Learned estimates of DFT results for real and hypothetical materials.

## RhSb [P4/mmm, tetragonal], one antimony and one rhodium atom with their lattice sites swapped, charge: 0
ML-DFT-r2SCAN results
energy to exchange two nearby atoms: 2.9 eV